{"formula": "Ta24Si7GeO44", "sg": "P-1", "case": "(103) surface, from the bulk band edges", "xc": "ML-HSE06 hybrid DFT", "ionization energy [eV]": 4.69}